| formula | symmetry | case | method | remark | result |
|---|---|---|---|---|---|
| Cu | Fm-3m | dilute Sc solute | ML-DFT-r2SCAN | - | solution enthalpy referenced to the pure solute element 0.0 eV |
| CaSnS2 (calcium tin sulfide) | R-3m | - | ML-r2SCAN+rVV10 | - | bulk modulus 63 GPa |
| La2Pt3InSn4 | P-4m2 | - | ML-DFT-r2SCAN | - | G 30 GPa |
| amorphous Hf93Co7 oxide | - | - | ML-r2SCAN+rVV10 | a learned potential made the glass | Young modulus 149 GPa |